Task: estimate the ML-r²SCAN result for Rh5 Y6 Zn1 (Immm, No. 71).
Answer: predicted band gap 0.00 eV